Task: estimate the ML-r2SCAN result for BaPt2GaSi [P4/nmm].
Answer: plasma frequency 4.5 eV

Q: What does ML-r2SCAN give for intermetallic ScTa2Fe3 [No. 123]?
A: The plasma frequency is 3.5 eV.